Q: What does ML-r2SCAN+rVV10 with HSE06 band edges give for P63/mmc Ho(10-10) on P-3m1 TiS2(0001) (remark: this method failed a lab check; 4f levels left out)?
A: The electron barrier is 0.2 eV.